Estimated by a model fitted to DFT

Q: What does ML-r2SCAN+rVV10 give for a BaNb<sub>4</sub>O<sub>6</sub>(001)/YB<sub>12</sub>(110) junction?
A: The work of separation is 1.58 J/m².

Q: What does ML-r2SCAN+rVV10 give for an AgScO<sub>2</sub>(0001)/tetragonal HfO<sub>2</sub>(101) junction?
A: The work of separation is 1.02 J/m².

Q: What does ML-r2SCAN+rVV10 give for Fm-3m Mg2Ge(110) on Pnma LaFeO3(100)?
A: The work of separation is 1.66 J/m².

Q: What does ML-r2SCAN+rVV10 give for a SrGa<sub>4</sub>O<sub>7</sub>(100)/BaSiO<sub>3</sub>(001) junction?
A: The work of separation is 1.58 J/m².